Approximate values from a learned model for possibly hypothetical materials.

P4132 Nb3Al2C(100) on C2/m MnPS3(001) / ML-r2SCAN+rVV10 / shortest distance across 2.26 Å
X1-La2SiO5 (100)/olivine-type Ca2GeO4 (010) interface / ML-r2SCAN+rVV10 / shortest distance across 2.28 Å